# Approximate values from a learned model (not calculations)

formula & symmetry & system & theory & remark & result \\
\hline
RhTe$_{2}$/AlGaN$_{2}$(000$\bar{1}$) interface & - & - & ML-r²SCAN & - & γ$_{int}$ 1.98 J/m^2 \\
Hf$_{6}$Mg$_{3}$Mn$_{3}$Si$_{3}$Ni$_{4}$ & P6/mmm, No. 191 & - & ML-r²SCAN & - & bulk elastic modulus 121 GPa \\
tantalum silicon aluminum oxynitride glass (Ta$_{0.7}$Si$_{0.25}$Al$_{0.05}$O$_{0.479}$N$_{1.231}$) & - & - & ML-r2SCAN+rVV10 & a learned potential made the glass & mass density 7.87 g/cm3 \\
bilayer Ta3GeS6 & - & - & ML-r2SCAN+rVV10 & this method failed a lab check & W$_{sep}$ 0.382 J/m^2 \\
Ca$_{2}$MgAs$_{2}$ & Cmc2$_{1}$, No. 36 & substitutional Li impurity at the Ca site (Li$_{Ca}$) & ML-r2SCAN+rVV10 with HSE06 band edges & further charges may be stable & (0/1+) thermodynamic transition level above the valence band edge 0.01 eV \\
a-ZrO$_{2}$ with an YZr metal gate & - & - & ML-r²SCAN & a learned potential made the glass; this method failed a lab check & EWF 3.60 eV \\
Zr$_{2}$CuAl$_{3}$ & R$\bar{3}$m, No. 166 & - & ML-r²SCAN & - & bulk elastic modulus 126 GPa \\
silicon yttrium aluminum oxynitride glass (Si$_{0.53}$Y$_{0.41}$Al$_{0.06}$O$_{1.135}$N$_{0.42}$) & - & - & ML-HSE06 & a learned potential made the glass & estimated bandgap with tail states 4.53 eV \\
La$_{2}$GeBi & Cmcm, No. 63 & - & ML-r2SCAN+rVV10 & - & intraband plasma frequency 2.21 eV \\
YCoO$_{3}$ & P2$_{1}$/c, No. 14 & - & ML-PBEsol+U & without LO-TO splitting & ω$_{max}$(Γ) 652 cm⁻¹ \\
CsRbSiTe$_{2}$S & C2/m, No. 12 & - & ML-r2SCAN+rVV10 & - & E$_{form}$ -1.01 eV atom⁻¹ \\
rhombohedral Al$_{2}$O$_{3}$(0001) on rhombohedral Al$_{2}$O$_{3}$(01$\bar{1}$2) & - & - & ML-r2SCAN+rVV10 & this method failed a lab check & ideal work of separation 2.45 J/m^2 \\